Machine-learning estimates, not calculations

## CaF2 [Fm-3m], As interstitial migration, fluorite-type, singly negative
ML-HSE06 results
migration barrier: 0.73 eV